{"formula": "tetragonal TlInTe₂ (thallium indium telluride)", "sg": "I4/mcm", "case": "neutral Te vacancy defect (Vac_Te), Te-rich growth conditions", "xc": "ML-r²SCAN+rVV10", "defect formation energy [eV]": 2.03}
{"formula": "monoclinic AlNbO₄ (aluminum niobium oxide)", "sg": "C2/m", "case": "Nb interstitial (Nbᵢ)", "xc": "ML-DD-RSH-CAM", "remark": "further charges may be stable", "trap level Et − Ev (+/0) [eV]": 5.16}
{"formula": "Hf3RuC", "sg": "P4/mmm", "case": "(110) surface", "xc": "ML-DFT-PBEsol", "workfunction [eV]": 4.12}
{"formula": "Y6Nb7C14", "sg": "I-42d", "xc": "ML-DFT-r2SCAN", "bulk modulus [GPa]": 192}
{"formula": "a-(MgO)₀.₄₇₉(Al₂O₃)₀.₁₉₈(SiO₂)₀.₃₂₃", "xc": "an ML model of a learned potential", "density ρ [g cm⁻³]": 2.72}
{"formula": "Mn6H4Cl5NSeTe2", "sg": "P-1", "xc": "ML-r²SCAN+rVV10", "estimated band gap [eV]": 1.14}
{"formula": "InAs/In₀.₂₅Al₀.₇₅As₀.₁₈₇₅Sb₀.₈₁₂₅ heterojunction (substrate: Al₀.₅₆₂₅Ga₀.₄₃₇₅Sb(001))", "xc": "ML-HSE06+SOC", "remark": "this method failed a lab check", "conduction band offset of the second layer with respect to the first layer [eV]": 1.42}
{"formula": "orthorhombic K₂TiO₃ (potassium titanium oxide)", "sg": "Cmcm", "case": "Co replacing Ti (Co_Ti), defect formation energy minimized over growth conditions", "xc": "ML-r²SCAN with HSE06 band edges", "remark": "further charges may be stable", "defect formation energy E^f for a mid-gap Fermi level [eV]": 0.67}
{"formula": "monoclinic AgAu₃Mn₆ intermetallic", "sg": "P2₁/m", "xc": "ML-DFT-r2SCAN", "plasma frequency ωp [eV]": 3.15}
{"formula": "Cd0.125Zn0.875O/Mg0.375Zn0.625O on Al0.625Ga0.375N(0001)", "xc": "ML-HSE06+SOC", "remark": "this method failed a lab check", "conduction band offset of the second layer with respect to the first layer [eV]": 0.86}
{"formula": "orthorhombic ZnCoFe₂V₂O₁₀", "sg": "Pmn2₁", "case": "Cl replacing O (Cl_O)", "xc": "ML-r²SCAN with HSE06 band edges", "remark": "further charges may be stable", "trap level Et − Ev (+/0) [eV]": 2.12}
{"formula": "orthorhombic BaTiO₃(010)/La₂O₂Te(101) junction", "xc": "ML-r²SCAN+rVV10 with HSE06 band edges", "valence band offset of the film with respect to the substrate [eV]": -3.02}
{"formula": "InₓGa₁₋ₓAs (x = 0.1875)/Al₀.₅Ga₀.₅As₀.₈₁₂₅Sb₀.₁₈₇₅ heterojunction (substrate: InP(001))", "xc": "ML-HSE06+SOC", "remark": "this method failed a lab check", "conduction band offset of the second layer with respect to the first layer [eV]": 0.65}
{"formula": "triclinic P₂₄H₃₆N₂O₆", "sg": "P-1", "xc": "ML-r²SCAN+rVV10", "electron band mass [m₀]": 4.4}
{"formula": "tetragonal LaCo₂C₂ (lanthanum cobalt carbide)", "sg": "I4/mmm", "case": "(301)-oriented surface", "xc": "ML-BEEF-vdW, on RPBE's structures", "E_ads(H) from BEEF-vdW [eV]": -0.58}
{"formula": "a-Si₀.₅₁Al₀.₂₅Y₀.₂₄O₁.₂₅₅N₀.₃₃₄", "xc": "ML-r²SCAN+rVV10", "remark": "a learned potential made the glass", "density ρ [g cm⁻³]": 3.44}